{"compound": "amorphous Co57Ge28Mg15 oxide", "method": "ML-r2SCAN", "remark": "a learned potential made the glass", "low-frequency dielectric constant": 11.0}
{"compound": "a-Si–Al–O–N (30.3 at.% Si, 6.2 at.% Al, 50.8 at.% O and 12.7 at.% N)", "method": "ML-r2SCAN", "remark": "a learned potential made the glass", "low-frequency dielectric constant": 5.20}
{"compound": "a-Ta–B–Si–O (24.9 at.% Ta, 2.7 at.% B, 2.1 at.% Si and 70.4 at.% O)", "method": "ML-r2SCAN", "remark": "a learned potential made the glass", "low-frequency dielectric constant": 15.9}
{"compound": "amorphous Si75W25 oxide", "method": "ML-r2SCAN", "remark": "a learned potential made the glass", "low-frequency dielectric constant": 5.04}